At the ML-r²SCAN with HSE06 band edges level, Ca vacancy in Sr2CaPdO5 (space group Cmc21) (remark: further charges may be stable) shows a transition level above valence band (+1/0) of 0.61 eV. According to ML-r²SCAN+rVV10, orthorhombic SrSn(010) with a cubic ScSe(100) overlayer, lattice match 2 (remark: this method failed a lab check) has a work of separation of 0.65 J/m².